Estimated by a model fitted to DFT

[surrogate HSE06 hybrid DFT] ferroelectric orthorhombic HfO2, (Ni(i) + V(Hf)) complex (remark: shallow levels aren't counted): transition level above valence band (-1/-2) = 2.1 eV
[ML-HSE06 hybrid DFT] 4H-SiC, (Ti(Si) + Hf(C)) complex: binding energy (positive if they attract) (Hf_C(0) + Ti_Si(0) → Hf_C–Ti_Si(0)) = 0.65 eV